Machine-learning estimates, not calculations

Q: What does ML-estimated r2SCAN+rVV10 give for a hexagonal TiB2 (0001)/cubic ZrRu (111) stack?
A: The work of interfacial separation is 5.9 J/m^2.

Task: estimate the ML-estimated r2SCAN+rVV10 result for a body-centered cubic Nb (100)/tetragonal Ti5Si4 (001) stack.
Answer: work of interfacial separation 4.31 J/m^2

Task: estimate the ML-estimated r2SCAN+rVV10 result for a B2 TmTl (110)/B35 CoSn (20-21) stack.
Answer: work of interfacial separation 2.21 J/m^2

Q: What does ML-estimated r2SCAN+rVV10 give for Nb(110) on Al2SiO5(001) (andalusite structure) (remark: this method failed a lab check: a work of adhesion's change between two substrates)?
A: The work of separation (WoS) is 1.63 J/m^2.

Q: What does ML-estimated r2SCAN+rVV10 give for Be(0001) on Sc2O3(110) (bixbyite structure) (remark: this method failed a lab check: a work of adhesion's change between two substrates)?
A: The work of separation (WoS) is 1.38 J/m^2.

Task: estimate the ML-estimated r2SCAN+rVV10 result for a cubic MgPd (111)/cubic AuZn (111) stack.
Answer: work of interfacial separation 3.35 J/m^2

Q: What does ML-estimated r2SCAN+rVV10 give for a trigonal Te (10-10)/monoclinic Ga4GeO8 (001) stack?
A: The work of interfacial separation is 0.37 J/m^2.

Task: estimate the ML-estimated r2SCAN+rVV10 result for a face-centered cubic Pd (100)/cubic LuS (100) stack.
Answer: work of interfacial separation 3.66 J/m^2

Task: estimate the ML-estimated r2SCAN+rVV10 result for Fd-3m HfW2(100) on P63/mmc AgCoO2(10-10) (remark: this method failed a lab check: work of separation).
Answer: work of interfacial separation 3.12 J/m^2

Q: What does ML-estimated r2SCAN+rVV10 give for a hexagonal NbN (10-10)/hexagonal NiAs (10-10) stack?
A: The work of interfacial separation is 1.25 J/m^2.

Task: estimate the ML-estimated r2SCAN+rVV10 result for Fm-3m ScN(100) on P63mc BeO(11-20).
Answer: work of interfacial separation 2.48 J/m^2

Q: What does ML-estimated r2SCAN+rVV10 give for a hexagonal Ba4Ta2O9 (0001)/4H SiC (0001)A stack?
A: The work of interfacial separation is 0.98 J/m^2.